Task: estimate the ML-DFT (r2SCAN) result for largely disordered MgRu deposited on HfO2 (remark: a learned potential made the glass; this method failed a lab check).
Answer: effective work function 3.74 eV